compound, symmetry, theory, result
monoclinic Cu6Mg3EuCa2Si12, Cm, ML-DFT-r2SCAN, plasma frequency 2.59 eV
tetragonal AgCuPd2, P4/mmm, "ML-r2SCAN+rVV10, from the Fermi surface", mean plasma frequency 6.48 eV